InWCa₃As₅ (P6₃mc, no. 186)
functional: ML-DFT (PBEsol)
B0: 51 GPa

Cr₂LiNa₃O₈ (P4₃2₁2, no. 96)
functional: ML-DFT (r2SCAN)
effective mass of a hole (m*h): 12 m_e

Zr₃C₂Te (P6₃/mmc, no. 194), (101̄0) surface
functional: ML-DFT (r2SCAN)
electron work function: 3.6 eV

film of GdSi on AlGaN₂(0001̄)
functional: ML-DFT (r2SCAN)
specific interfacial energy: 0.5 J/m^2